{"formula": "V₂Zn", "sg": "#139", "xc": "ML-DFT (r2SCAN)", "λ_dip (reflectance) [nm]": 494}